Q: What does ML-r2SCAN+rVV10 give for a-Hf₀.₂₉Al₀.₂₇P₀.₂₈Ba₀.₁₆Ox (remark: a learned potential made the glass)?
A: The formation energy is -3.21 eV atom⁻¹.